Estimates, from a fitted model

# ML-estimated electrical resistivity ρ [μΩ·cm]; ML-estimated volume per atom [Å³ per atom]; ML-estimated polycrystalline bulk modulus [GPa]; ML-estimated elastic modulus E [GPa]; ML-estimated total thermal conductivity [W m⁻¹ K⁻¹]
NbC0.9158N0.0482 47.1 11.07 298 470 48.7
NiGe3Mo3 119 14.68 189 260 5.5
FeLaSb3 156 24.5 77 100 3.43
Ca(GePt)2 42.7 18.44 120 68 19.5
TiCu2Ge 46.5 13.54 133 140 18.4
LuPd2Si1.75P0.25 44.8 16.14 151 150 19.2
NaAl0.99Ga0.01Si 1905 21.3 41.7 55 4.18
Y0.24Lu0.76As 69 23.2 86 140 3.49
DyAgAs2 48.4 20.2 85 100 16.8
Ir4.5972Pd0.5108Ge2.165Al0.727 157 14.40 259 210 5.9
Mn2N2Si 163 10.56 148 240 9.8
Mo2GeN 54 12.75 248 300 19.5
Nd3Ni4Ge4 123 18.15 109 120 8.4